Estimated by a model fitted to DFT

Task: estimate the ML-r2SCAN+rVV10 result for hexagonal LaGa₂(0001) deposited on orthorhombic TaNi₃(001).
Answer: work of separation (WoS) 3.59 J m⁻²

Q: What does ML-r2SCAN+rVV10 give for Ni(111) deposited on SrVO₃(110) (remark: this method has passed no lab check, and failed one on pairs that react)?
A: The interfacial cleavage energy is 1.48 J m⁻².

Q: What does ML-r2SCAN+rVV10 give for Fd-3m LaNi2(110) on Cc Cu2SiS3(010) (remark: this method failed a lab check: work of separation)?
A: The work of separation (WoS) is 2.34 J m⁻².

Task: estimate the ML-r2SCAN+rVV10 result for Al₃Sc(111) deposited on V₂O₅(001) (remark: this method failed a lab check: a work of adhesion's change between two substrates).
Answer: interfacial cleavage energy 2.67 J m⁻²